These calculated values have been blurred a little, so none is exact.

With the approximate HSE functional, the interfacial segregation energy (Ge bulk reference) for the Ge/Si$_{0.25}$Ge$_{0.75}$(001) heterojunction with an interfacial Ge or Si atom replaced by Sn (1.59×10¹⁴ atoms/cm²) (remark: the alloy is an ordered stand-in) works out to 0.01 eV.
In this work, the minimum energy found with respect to the nearest pair for charge -4 and defect–defect distance 3.84 Å for a defect pair of a C-on-O substitution and a Ba-on-Hf substitution in m-HfO$_2$ at the approximate r²SCAN level is -1.12 eV.
In this work, the metastable trap depth E$_c$ − E$_t$ (+/0) for a defect pair of the H interstitial and a Zr-on-Hf substitution in monoclinic HfO$_2$ (P2$_1$/c, monoclinic) at the approximate HSE level is about 0.14 eV.
With approximate HSE, the migration barrier along [0 0 1] for Ni diffusing interstitially in zircon-type HfSiO$_4$ (neutral charge state) is about 0.08 eV.
In this work, the migration barrier ΔE$_m$ in all three dimensions (upper limit) for Ti diffusing interstitially in hexagonal La$_2$O$_3$ (4+ charge state) (remark: The lowest form's or the saddle's largest moves, in the smaller cell and then in HSE06, add up to over 0.8 Å, so HSE06's value is less sure) at the approximate r²SCAN level is 2.3 eV.
At the approximate r²SCAN level, the E$_{bind}$ (B$_{Si}$′ + V$_{N}$′′′ → (B$_{Si}$-V$_{N}$)′′′′, energy cost of separating the pair) for a defect pair of the N vacancy and a B-on-Si substitution in β-Si$_3$N$_4$ (P6$_3$/m, hexagonal) (remark: B_Si–v_N(-4) can rearrange into a lower defect; the host may rearrange around B_Si–v_N(-4); B_Si–v_N(-4) may not be converged) is -1.41 eV.
Our approximate r2SCAN (Ansatz, on a learned potential's structure, grain ang: 14, mesh ang: 32, relaxed ang: 10) estimate of the segregation energy per point defect for a Σ13(320) grain boundary in Mo with vacancies at both the loose site and the tight site is -1.65 eV.
